At the ML-r²SCAN+rVV10 level, Ti(SeO3)2 (P-3) shows a static dielectric constant ε$_0$ of 23. According to ML-r²SCAN, the silver–platinum anti-site defect pair in orthorhombic Ba$_6$Ag$_2$Pt (Immm) (charge: 0) has a defect formation energy E$_{form}$ of a closely spaced antisite pair of 0.1 eV. According to ML-r²SCAN, trigonal MgCa$_7$O$_8$ (P3m1) (temperature: 300) has an average LTC at room temperature excluding isotope scattering, from r2SCAN Boltzmann transport calculations of 11 W/m-K. According to ML-HSE06, monoclinic K$_2$Ta$_3$Cl$_9$ (C2/m) has a predicted electronic band gap of 1.9 eV. According to ML-r²SCAN+rVV10, fcc Ag(111) with an α-Pa(101) overlayer, fit 2 (remark: this method failed a lab check) has a work per unit area to separate the interface into two free surfaces of 2.5 J/m². According to ML-HSE06 on a learned potential's paths, O vacancy (V$_{\mathrm{O}}$) diffusion in tetragonal SiZrO$_4$ (P$\bar{4}$m2) (ion charge: -2, path: the easiest) has a migration barrier of 0.9 eV. At the ML-PBEsol level, orthorhombic Na$_2$Te$_2$ (Cmce) shows a shear elastic modulus of 11 GPa. At the ML-r²SCAN level, tetragonal Fe$_5$B$_4$Ru$_5$Rh$_3$F$_2$ (P4/m) shows a ħω_p of 2.6 eV. At the ML-HSE06 level, trigonal Sr$_2$PtIn$_6$ (P$\bar{3}$m1) shows a predicted electronic band gap of 0.0 eV. According to ML-r²SCAN, monoclinic Li$_4$Ca$_4$Si$_3$P$_8$ (P2$_1$) has an ε$_{inf}$ of 7.8. At the ML-PBE0 level, triclinic Ho$_7$LuIn$_7$GaO$_{24}$ (P$\bar{1}$) (remark: without LO-TO splitting) shows a top zone-centre optical mode of 659 1/cm. According to ML-r²SCAN+rVV10 with HSE06 band edges, monolayer arsenene on NiAl(110) (remark: this method failed a lab check) has a Schottky barrier to the conduction band of 0.7 eV. At the ML-HSE06+SOC level, the Ga$_{0.125}$In$_{0.875}$As–GaP heterointerface on a (001) InP substrate (remark: this method failed a lab check) shows a band offset CBM(GaP) − CBM(In$_{0.875}$Ga$_{0.125}$As) of 0.5 eV. According to ML-r²SCAN+rVV10, monolayer WSi2N4 on W(110) has an unrelaxed separation energy per unit area of 0.4 J/m². At the ML model of the study of adsorption in HSE06 (starting from r²SCAN's structures) level, the (40-1) surface of Sc8NiZn2 (C2/m) shows an OH adsorption energy (HSE06) of -2.8 eV. At the ML-r²SCAN level, a largely disordered LuHf/a-HfO$_2$ gate stack (remark: a learned potential made the glass) shows an unrelaxed interfacial separation energy per unit area of 4.5 J/m².